Estimated by a model fitted to DFT

| compound | symmetry | case | functional | remark | result |
|---|---|---|---|---|---|
| wurtzite ZnO | - | interstitial F atom next to Li occupying one Zn site | surrogate HSE06 | shallow levels aren't counted | position of the 0/-1 level above the VBM 0.95 eV |
| C-type Y2O3 | - | Cd_Y-W_Y pair | estimated HSE06 | - | binding energy of the pair in charge state +3 0.51 eV |
| 3C-SiC | - | Al substituting for Si paired with Cl on the C site | estimated HSE06 | - | complex binding energy, Al_Si(-1) + Cl_C(+2) → Al_Si–Cl_C(+1) 1.69 eV |
| wurtzite AlN | P63mc | first-neighbour pair formed by Mg substituting for Al and a single Lu atom replacing Al | estimated HSE06 | - | complex binding energy for total charge +1 0.19 eV |
| monoclinic HfO2 | - | As_O-Na_i complex | surrogate HSE06 | - | binding energy (positive if they attract) (As_O(+7) + Na_i(+1) → As_O–Na_i(+8)) -1.04 eV |
| β-Si3N4 | P63/m | Ga on Si's site next to Sn on Si's site | ML-HSE06 | - | binding energy (positive if they attract) (Ga_Si(0) + Sn_Si(0) → Ga_Si–Sn_Si(0)) 0.01 eV |
| low quartz (SiO2) | - | F atom occupying an O site next to a Li_i interstitial | ML-estimated HSE06 | - | pair binding energy for a Fermi level at the conduction band's bottom -0.03 eV |
| monoclinic ZrO2 | P21/c | nearest-neighbour configuration of N substituting for O and the Ba-on-Zr substitution | ML-predicted HSE06 | - | binding energy in the neutral charge state 2.57 eV |
| monoclinic Ga2O3 | - | complex of Fe in place of one Ga atom and Ni on the Ga site | estimated HSE06 | - | binding energy of the neutral pair 0.14 eV |
| theta-Al2O3 | C2/m | Hf on Al's site next to Re on Al's site | estimated HSE06 | - | binding energy with pair and constituents neutral 1.29 eV |
| germanium | - | F occupying one Ge site and Al at a site normally held by Ge side by side | ML-estimated HSE06 | - | binding energy (positive if they attract) (Al_Ge(-1) + F_Ge(+3) → Al_Ge–F_Ge(+2)) 1.75 eV |
| wurtzite GaN | - | Sn atom at an interstitial site carrying total charge 0 | ML-estimated r2SCAN | - | hopping barrier for long-range diffusion 1.43 eV |
| crystalline InGaZnO4, with Ga and Zn ordered in rows | - | F_O-Te_O pair | ML-HSE06 | - | binding energy (positive if they attract) (F_O(+1) + Te_O(0) → F_O–Te_O(+1)) 0.3 eV |
| zinc-blende GaAs | - | 1NN complex of Ca at a site normally held by Ga with Fe at a site normally held by Ga | ML-HSE06 | shallow levels aren't counted | transition level for -1/-2 relative to the VBM 0.83 eV |
| anatase TiO2 | I41/amd | Ge on Ti's site next to La on Ti's site | surrogate HSE06 | - | binding energy of the neutral pair 0.22 eV |
| Si | - | +2 state of diffusing Co interstitials, diamond-cubic | surrogate r2SCAN | - | long-range migration barrier 0.61 eV |
| zinc-blende CdTe | F-43m | Mg substituting for Cd adjacent to the Ga-on-Te substitution | surrogate HSE06 | - | fixed-charge binding energy for Ga_Te(-1) + Mg_Cd(0) → Ga_Te–Mg_Cd(-1) 0.15 eV |
| bulk hexagonal BN | - | nearest-neighbour configuration of the F-on-N substitution and the B vacancy | surrogate HSE06 | - | binding energy (positive if they attract) (F_N(+1) + v_B(-1) → F_N–v_B(0)) 5.05 eV |
| bixbyite In2O3 | Ia-3 | S on O's site next to interstitial vanadium (V, which isn't a vacancy) | ML-predicted HSE06 | - | binding energy (positive if they attract) (between neutral defects) 0.22 eV |
| HfZrO4 | Pc | first-neighbour pair formed by Sr occupying one Hf site and interstitial Be, an ordered alloy | ML-HSE06 | - | complex binding energy with E_F at the host's own trapped hole's level -0.25 eV |
| YOF | - | Pt on interstitial sites in charge state +2, rhombohedral | estimated HSE06 | - | rate-limiting migration barrier 2.02 eV |
| α-quartz GeO2 | P3121 | Ga on Ge's site next to Ti on Ge's site | estimated HSE06 | - | neutral complex dissociation energy 0.31 eV |